hexagonal CsMoN16Si8Ta3 (space group P-6m2) | ML-DFT (r2SCAN) | cohesive energy: 6.21 eV/atom
trigonal Ag3ClI2 (space group P3m1) | ML-r2SCAN+rVV10 | cohesive energy: 2.63 eV/atom
HfFe3Ge2B6W3 (space group Pmc21) | ML-DFT (r2SCAN) | cohesive energy: 6.25 eV/atom
orthorhombic Cs2CuMnSe4 (space group Fddd) | ML-r2SCAN+rVV10 | cohesive energy: 3.38 eV/atom
cubic F12Pd4Sr (space group Im-3) | ML-DFT (r2SCAN) | cohesive energy: 3.59 eV/atom
Hf2N2Te (space group P-3m1) | ML-DFT (r2SCAN) | cohesive energy: 6.55 eV/atom
monoclinic GaGeRu4 (space group P2/m) | ML-DFT (r2SCAN) | cohesive energy: 5.43 eV/atom
tetragonal Na4O5Pu (space group I4/m) | ML-DFT (r2SCAN) | cohesive energy: 4.46 eV/atom
tetragonal BeHf2Ir5Si2 (space group P4/mbm) | ML-DFT (r2SCAN) | cohesive energy: 7.02 eV/atom
Zr4MnO10 (space group I4/m) | ML-DFT (r2SCAN) | cohesive energy: 6.98 eV/atom
monoclinic CoNiP2Zr4 (space group Pm) | ML-DFT (r2SCAN) | cohesive energy: 5.86 eV/atom
CaPbPt2Al (space group I-4m2) | ML-DFT (r2SCAN) | cohesive energy: 4.73 eV/atom
cubic Mg6O9Sc3Se2Zr2 (space group F-43m) | ML-DFT (r2SCAN) | cohesive energy: 5.62 eV/atom
MgSiAg3S2O11 (space group C2/m) | ML-DFT (r2SCAN) | cohesive energy: 4.40 eV/atom
orthorhombic As12Au4Ca (space group Pbam) | ML-DFT (r2SCAN) | cohesive energy: 3.07 eV/atom
tetragonal CoLaN2 (space group P4_1) | ML-DFT (r2SCAN) | cohesive energy: 5.28 eV/atom
orthorhombic AlNbRh (space group Cmcm) | ML-DFT (r2SCAN) | cohesive energy: 5.89 eV/atom
monoclinic ordered Mg1.5Zn0.5WO5 (space group C2/c) | ML-DFT (r2SCAN) | cohesive energy: 5.74 eV/atom
cubic AlCoIr2 (space group F-43m) | ML-DFT (r2SCAN) | cohesive energy: 6.10 eV/atom
monoclinic C13H14N4OS (space group P2_1) | ML-r2SCAN+rVV10 | cohesive energy: 4.85 eV/atom
tetragonal Au2CuF7 (space group P-4m2) | ML-DFT (r2SCAN) | cohesive energy: 2.91 eV/atom
ErMnAl (space group Imma) | ML-DFT (r2SCAN) | cohesive energy: 4.07 eV/atom
hexagonal Au2Ce3Sb3 (space group P6_3/mmc) | ML-r2SCAN+rVV10 | cohesive energy: 4.72 eV/atom
Ta7Tc (space group C2/m) | ML-DFT (r2SCAN) | cohesive energy: 7.83 eV/atom